Estimated by a model fitted to DFT

wurtzite AlN in P63mc, K on the Al sublattice as a nearest neighbour of the C-on-N substitution
functional: ML-HSE06
binding energy of the +1 complex: 2.64 eV